Estimated by a model fitted to DFT

Formula, Functional, Remark, Work of separation [J/m²]
PmPo(100) covered by Ti₂N(110), surrogate r2SCAN+rVV10, -, 2.15
TaON(100) covered by Ra(100), surrogate r2SCAN+rVV10, this method failed a lab check: work of separation, 1.48
P63/mmc La(0001) on P63/mmc Mo2GaC(0001), surrogate r2SCAN+rVV10, -, 3.46
MnPS₃(001) covered by LiO(0001), surrogate r2SCAN+rVV10, -, 0.45
CsS(010) covered by Pt₂B(101̄0), surrogate r2SCAN+rVV10, this method failed a lab check: work of separation, 0.91
Pt₂Ge(101̄0) covered by HfMo₂(110), surrogate r2SCAN+rVV10, -, 5.03
MoN(101̄0) (δ-MoN type)–CuAu(101) interface, surrogate r2SCAN+rVV10, "this method has passed no lab check, and failed one on pairs that react", 2.17
Im-3m Fe(111) on Fm-3m Rh2P(111), surrogate r2SCAN+rVV10, -, 4.35
LaCuOSe(100) covered by Mo₂N(001), surrogate r2SCAN+rVV10, this method failed a lab check: work of separation, 1.46
LaLuO₃(100) covered by ZrOS(100), surrogate r2SCAN+rVV10, -, 1.93
AgLaOS(102) covered by ZrTe₃(001), surrogate r2SCAN+rVV10, this method failed a lab check: work of separation, 0.53
Pt₂Si(100) covered by Ho(0001), surrogate r2SCAN+rVV10, -, 4.08
I4/mmm TiAl3(001) on P63mc PbI2(0001), surrogate r2SCAN+rVV10, this method failed a lab check: work of separation, 0.76
LaCu₂(0001) covered by PdSi(011), surrogate r2SCAN+rVV10, -, 2.73
CsGeI₃(112̄0) covered by BeS(110), surrogate r2SCAN+rVV10, -, 0.3
Im-3m Nb(110) on C2/m Nb6C5(110), surrogate r2SCAN+rVV10, -, 4.79